Calculated results with some random noise added

Formula & Symmetry & System & Method & Remark & Activation energy for migration (in all three dimensions) [eV] \\
\hline
Si & Fd-3m & O migration by the vacancy mechanism, diamond-cubic, on Si's site, paired with a vacancy of Si, charge 0, unpaired electrons: 2 & approximate r2SCAN & If the spin changes on the way, to 0 unpaired electrons, the barrier in r2SCAN could be as low as 1.97 eV; If the spin changes on the way, to 0 unpaired electrons, the barrier in HSE06 could be as low as 2.16 eV; In r2SCAN, in the smaller cell, this record's own spin lies at only 1.89 eV at the highest saddle of the path with 0 unpaired electrons & 2.17 \\